Estimated by a model fitted to DFT

{"formula": "Fdd2 Y3Ge5(011) on Pm-3m PbTiO3(100)", "xc": "surrogate r2SCAN+rVV10", "remark": "this method failed a lab check: work of separation", "interfacial work of separation [J m⁻²]": 1.99}
{"formula": "Se(10-10)/SrS(100) stack", "xc": "surrogate r2SCAN+rVV10", "interfacial work of separation [J m⁻²]": 0.35}
{"formula": "LaSe(100)/CuInSe₂(110) stack", "xc": "surrogate r2SCAN+rVV10", "remark": "this method failed a lab check: work of separation", "interfacial work of separation [J m⁻²]": 1.24}
{"formula": "PtCoO₂(0001)/Y₃TaO₇(110) stack", "xc": "surrogate r2SCAN+rVV10", "remark": "this method failed a lab check: work of separation", "interfacial work of separation [J m⁻²]": 2.69}